# Values estimated by a neural network

ML-r2SCAN, quasi-harmonic to first order gives CaZr10Rh2N7 in I4mm, tetragonal a direction-averaged linear expansion coefficient αL(300 K) computed with the r2SCAN functional of 7.0 10⁻⁶/K.